Surrogate-model predictions

[ML-predicted r²SCAN+rVV10] hexagonal Zr5Al3C(0001)/tetragonal CoPt(001): interface separation energy = 4.57 J/m2
[ML-predicted r²SCAN+rVV10] orthorhombic Nb2C(100)/orthorhombic SrSn(001): interface separation energy = 2.03 J/m2
[ML-predicted r²SCAN+rVV10] P63/mmc Pm(0001) on Fm-3m Co2MnSn(111): interface separation energy = 3.7 J/m2
[ML-predicted r²SCAN+rVV10] cubic NiAl(111)/tetragonal Sr4P2O(001) (remark: this method failed a lab check: work of separation): interface separation energy = 1.8 J/m2